Within ML-r²SCAN+U, Mn3Zr3Sb2O16 in P1 is found to have a conduction-band effective mass along c of 4.4 m_e. Within ML-r2SCAN meta-GGA, GeMoIrO$_5$ in No. 1 is found to have a conduction-band effective mass along c of 1.90 m_e. Within ML-r²SCAN+rVV10, Ba$_4$OF$_6$ in No. 186 is found to have a conduction-band effective mass along c of 0.62 m_e. digallium trisulfide in No. 109 was studied in ML-r²SCAN+rVV10, where its conduction-band effective mass along c equals 0.59 m_e. Fr$_2$TaI$_2$Cl$_4$ in No. 139 was studied in ML-r²SCAN+rVV10, where its conduction-band effective mass along c equals 1.87 m_e. Within ML-r2SCAN meta-GGA, HoScS$_3$ in No. 62 is found to have a conduction-band effective mass along c of 1.36 m_e. Within ML-r2SCAN meta-GGA, BaScPuO$_6$ in No. 9 is found to have a conduction-band effective mass along c of 19.6 m_e. Within ML-r²SCAN+rVV10, K$_5$AtBr$_4$ in No. 87 is found to have a conduction-band effective mass along c of 0.35 m_e. ScV$_5$PO$_{15}$ in No. 1 was studied in ML-r²SCAN+U, where its conduction-band effective mass along c equals 5.9 m_e. Within ML-r2SCAN meta-GGA, Mn(BI$_4$)$_2$ in No. 142 is found to have a conduction-band effective mass along c of 3.3 m_e. Within ML-r²SCAN+rVV10, Rb3TeSe3Cl in R3m is found to have a conduction-band effective mass along c of 1.00 m_e. Mg3Cd3PdO8 in R-3m was studied in ML-r2SCAN meta-GGA, where its conduction-band effective mass along c equals 0.71 m_e. Within ML-r2SCAN meta-GGA, K$_3$Na$_3$Mg$_4$Nb$_2$O$_{12}$ in No. 7 is found to have a conduction-band effective mass along c of 1.97 m_e. Nd(IO3)3 in P21/c was studied in ML-r2SCAN meta-GGA, where its conduction-band effective mass along c equals 2.00 m_e. C$_7$H$_{18}$B$_2$ in No. 36 was studied in ML-r²SCAN+rVV10, where its conduction-band effective mass along c equals 1.33 m_e. Within ML-r2SCAN meta-GGA, CaLaAgSe$_3$ in No. 12 is found to have a conduction-band effective mass along c of 0.50 m_e. Within ML-r²SCAN+U, Ba$_2$Ca$_3$WO$_8$ in No. 31 is found to have a conduction-band effective mass along c of 1.66 m_e. MgAl$_2$Sb$_4$I$_8$ in No. 164 was studied in ML-r²SCAN+rVV10, where its conduction-band effective mass along c equals 2.12 m_e. BaLiAgF$_4$ in No. 74 was studied in ML-r²SCAN+U, where its conduction-band effective mass along c equals 0.68 m_e. Within ML-r²SCAN+rVV10, K$_2$CaCdSb$_2$ in No. 115 is found to have a conduction-band effective mass along c of 0.244 m_e. Ba$_{10}$Mg$_3$Cd$_2$P$_{10}$ in No. 72 was studied in ML-r²SCAN+rVV10, where its conduction-band effective mass along c equals 0.81 m_e. tetrapotassium cadmium hexachloride in No. 167 was studied in ML-r²SCAN+rVV10, where its conduction-band effective mass along c equals 0.55 m_e. Within ML-r2SCAN meta-GGA, CaLuAgSe$_3$ in No. 12 is found to have a conduction-band effective mass along c of 0.44 m_e. Within ML-r2SCAN meta-GGA, Li$_2$ZnSiSe$_4$ in No. 82 is found to have a conduction-band effective mass along c of 0.50 m_e. Within ML-r²SCAN+rVV10, RaErAgSe$_3$ in No. 63 is found to have a conduction-band effective mass along c of 0.97 m_e. TlYO$_3$ in No. 62 was studied in ML-r²SCAN+U, where its conduction-band effective mass along c equals 0.39 m_e. Ca$_2$ZrTi$_3$N$_4$O$_4$ in No. 1 was studied in ML-r2SCAN meta-GGA, where its conduction-band effective mass along c equals 2.15 m_e. Within ML-r²SCAN+rVV10, Sr3Al3Sb5 in R-3c is found to have a conduction-band effective mass along c of 1.18 m_e. MgSnOSe in Cmc21 was studied in ML-r2SCAN meta-GGA, where its conduction-band effective mass along c equals 0.68 m_e. Ga$_4$Ag$_2$O$_9$ in No. 165 was studied in ML-r²SCAN+U, where its conduction-band effective mass along c equals 3.0 m_e. Rb$_4$AgHgRhF$_{13}$ in No. 2 was studied in ML-r2SCAN meta-GGA, where its conduction-band effective mass along c equals 6.7 m_e. NdSnO4 in Pna21 was studied in ML-r2SCAN meta-GGA, where its conduction-band effective mass along c equals 2.37 m_e.